Within ML-r2SCAN shifted to the HSE06 gap with spin–orbit coupling, TiHSeCl (space group R3m) is found to have a predicted E_onset − Eg of 0.26 eV.
Mg3CdRh8Se16 (space group P21/c) was studied in ML-r²SCAN, where its m*_DOS (electrons) equals 1.0 mₑ.
The point defect Sb(Te) in Cu2MgSiTe4 (space group Pmn21) was studied in ML-HSE (remark: further charges may be stable), where its (0/1-) CTL below the CBM equals 1.3 eV.
Within ML-r²SCAN, CaYRu2C2 (space group P4mm) is found to have a cell volume per atom of 17 Å3/atom.